the LaPt4Si4(0001) surface (P3m1) was studied in ML-r2SCAN meta-GGA, where its work function equals 3.68 eV.